Wherever a method is named below, the value is a machine-learned estimate of what it would give, not a calculation or measurement. Some random noise has been added.

The table lists the ML-estimated r2SCAN segregation energy (best interface site versus semiconductor bulk, negative values favour pile-up) for a single Cr interstitial placed at the La4Rh3-on-Si(111) interface (remark: an idealized interface) as -1.6 eV.
The short answer is that the ML-estimated HSE06 neutral binding energy (referenced to the two isolated neutral defects, positive if pairing is favoured) for an extra Cu atom on the monolayer adjacent to the C adatom in monolayer WS2 is -0.10 eV.
If you need the neutral binding energy (referenced to the two isolated neutral defects, positive if pairing is favoured) for a complex of the Te_S substitutional defect and a vacancy left by a missing S atom at nearest-neighbour separation in bulk 2H-MoS2, ML-estimated HSE06 gives 0.6 eV.
As for a vacancy with two Zn and two P on neighbouring lattice sites in Si (Fd-3m) (remark: all defects neutral), the total binding energy with ML-estimated HSE06 comes out at about 7.02 eV.
If you need the neutral-state binding energy for Sn on a host lattice site with interstitial Ta as its nearest neighbour in silicon, ML-estimated HSE06 gives about 0.2 eV.
